{"formula": "Zn4Se3O", "sg": "Pmn21", "case": "O on Zn's site", "xc": "ML-DFT-HSE06", "remark": "further charges may be stable", "transition level above valence band (+1/0) [eV]": 0.4}
{"formula": "Al (111)/Si-terminated W5Si3 (110)", "xc": "ML-r2SCAN+rVV10", "remark": "this method failed a lab check", "work of separation [J/m²]": 2.3}
{"formula": "NaCa2Si3O8(OH)", "sg": "P-1", "case": "Pt on Si's site, in the growth that favours it most", "xc": "ML-r2SCAN with HSE06 band edges", "remark": "further charges may be stable", "formation energy with Fermi level in mid gap [eV]": 3.0}
{"formula": "Cs2LiFeH6", "sg": "P-3m1, No. 164", "xc": "ML-DFT-HSE06", "electronic permittivity": 2.9}
{"formula": "1L α-In2Se3 (tetrahedral In down)/NiSi2 (110)", "xc": "ML-r2SCAN+rVV10", "unrelaxed work of separation [J/m²]": 0.3}
{"formula": "GeSiB2Al4O13", "sg": "P21", "xc": "ML-DFT-HSE06", "electronic permittivity": 2.8}
{"formula": "ScZr11N16", "sg": "C2/m", "xc": "ML-DFT-r2SCAN", "estimated band gap [eV]": 0.0}
{"formula": "monoclinic La2Si2O7 (011) deposited on cubic KZnF3 (100)", "xc": "ML-r2SCAN+rVV10 with HSE06 band edges", "valence offset (film less substrate) [eV]": 1.2}
{"formula": "Ca3Zn8In", "sg": "R3m, No. 160", "xc": "ML-DFT-r2SCAN", "shear modulus [GPa]": 23}
{"formula": "SrTi3O7", "sg": "Cm", "xc": "ML-DFT-HSE06", "remark": "without LO-TO splitting", "highest zone-center phonon frequency [cm-1]": 889}
{"formula": "Ta2Mo3O14", "sg": "R-3m, No. 166", "xc": "ML-r2SCAN+rVV10", "mean electron effective mass [m_e]": 0.9}
{"formula": "TiGe2Te4", "sg": "P21/m", "case": "(001) surface", "xc": "ML-r2SCAN+rVV10", "surface energy [J/m2]": 0.2}
{"formula": "amorphous (Hf0.51Te0.49)O2", "xc": "ML-r2SCAN+rVV10", "remark": "a learned potential made the glass", "formation energy [eV/atom]": -2.4}
{"formula": "amorphous Ge-Ti-Y-Si-O (cation ratio Ge:Ti:Y:Si = 66:15:13:6)", "xc": "ML-r2SCAN+rVV10", "remark": "a learned potential made the glass", "Young's modulus [GPa]": 66}
{"formula": "BaSrZr2F12", "sg": "R-3, No. 148", "xc": "ML-DFT-r2SCAN", "shear modulus [GPa]": 24}
{"formula": "amorphous Al-Si-P-Ge-O (cation ratio Al:Si:P:Ge = 76:9:8:7)", "xc": "ML-r2SCAN+rVV10", "remark": "a learned potential made the glass", "Young's modulus [GPa]": 131}
{"formula": "AgGaSc4Se8", "sg": "P-42m, No. 111", "xc": "ML-DFT-r2SCAN", "hole mass [m_e]": 0.9}
{"formula": "URuF6", "sg": "P-1, No. 2", "xc": "ML-DFT-HSE06", "estimated band gap [eV]": 2.0}
{"formula": "Li2AgSb", "sg": "F-43m, No. 216", "case": "Au on the Li site", "xc": "an ML model of the study of a defect (r2SCAN, against HSE06's band edges, with one trapped carrier's self-interaction removed)", "remark": "further charges may be stable", "defect's formation energy in mid-gap, under the growth that favours it [eV]": 0.3}
{"formula": "MgCu4Ir", "sg": "F-43m", "xc": "ML-DFT-r2SCAN", "formation energy [eV/atom]": -0.1}
{"formula": "Na4WO5", "sg": "C2/c, No. 15", "case": "300 K", "xc": "ML-DFT-r2SCAN", "isotopically pure lattice thermal conductivity [W/(m K)]": 2.7}
{"formula": "Y2Nb2FeCo7", "sg": "Fm-3m", "xc": "ML-DFT-r2SCAN", "bulk modulus [GPa]": 149}
{"formula": "amorphous Mg52.7O36.4N10.9", "xc": "an ML model of a learned potential", "density [g/cm³]": 2.9}
{"formula": "Cr (110)/Al-terminated Ti2AlN (0001)", "xc": "ML-r2SCAN+rVV10", "remark": "this method failed a lab check", "work of separation [J/m²]": 3.6}